Machine-learning estimates, not calculations

Crystal & Method & Remark & Result \\
\hline
P4/mmm TiAlN2(001) [rock salt (100)] on P-3m1 Pr2O2S(0001) & surrogate r2SCAN+rVV10 & this method failed a lab check: work of separation & work per unit area to separate the interface into two free surfaces 1.4 J/m2 \\
MgTe2(100)/Cs2PbCl6(110) interface & surrogate r2SCAN+rVV10 & - & work per unit area to separate the interface into two free surfaces 0.45 J/m2 \\
Pd(111) on Mo2N(100) (anti-anatase structure) & surrogate r2SCAN+rVV10 & this method has passed no lab check, and failed one on pairs that react & reversible work per unit area to separate the interface into two free surfaces 3.71 J/m2 \\
P63/mmc Zr3Al3C5(0001) on Fd-3m ZnGa2O4(111) & surrogate r2SCAN+rVV10 & this method failed a lab check: work of separation & work per unit area to separate the interface into two free surfaces 2.62 J/m2 \\